crystalline TaZn on an Al2O3 substrate, with 7 interfacial O atoms per nm² by ML-DFT (r2SCAN) (remark: a learned potential made the glass) -> unrelaxed work of separation 2.25 J/m²
Ca4Ti3O10 in Fmm2, Nb at the Ti position (NbTi) by ML-r²SCAN with HSE06 band edges (remark: further charges may be stable) -> transition level above valence band (+1/0) 3.78 eV